Values estimated by a neural network for materials that may not exist (not calculations).

Task: estimate the ML-r2SCAN+rVV10 result for the Tc(10$\bar{1}$0)/TiC(100) interface (remark: this method failed a lab check).
Answer: work per unit area to separate the interface into two free surfaces 3.85 J m⁻²

Q: What does ML-r2SCAN+rVV10 give for the Pt$_2$B(0001)/RbSmSe$_2$(10$\bar{1}$4) interface, fit 2 (remark: this method failed a lab check)?
A: The work per unit area to separate the interface into two free surfaces is 1.26 J m⁻².

Task: estimate the ML-r2SCAN+rVV10 result for the LaCuOS(102)/Cu$_3$TaS$_4$(100) interface (remark: this method failed a lab check).
Answer: work per unit area to separate the interface into two free surfaces 1.08 J m⁻²

Q: What does ML-r2SCAN+rVV10 give for the MgB$_7$(011)/ZrSiS(001) interface (remark: this method failed a lab check)?
A: The work per unit area to separate the interface into two free surfaces is 1.04 J m⁻².

Task: estimate the ML-r2SCAN+rVV10 result for the Ag$_3$Sn(001)/LiNbO$_2$(0001) interface (remark: this method failed a lab check).
Answer: work per unit area to separate the interface into two free surfaces 0.82 J m⁻²

Task: estimate the ML-r2SCAN+rVV10 result for P42/nmc HfO2(100) on R-3 BaSnF6(01-12) (remark: this method failed a lab check).
Answer: work per unit area to separate the interface into two free surfaces 0.98 J m⁻²

Task: estimate the ML-r2SCAN+rVV10 result for P63/mmc InGaO3(0001) on P63/mmc MoS2(0001) (remark: this method failed a lab check).
Answer: work per unit area to separate the interface into two free surfaces 0.31 J m⁻²

Q: What does ML-r2SCAN+rVV10 give for the Ti$_5$Si$_3$(10$\bar{1}$0)/GaPO$_4$(0001) interface (remark: this method failed a lab check)?
A: The work per unit area to separate the interface into two free surfaces is 3.44 J m⁻².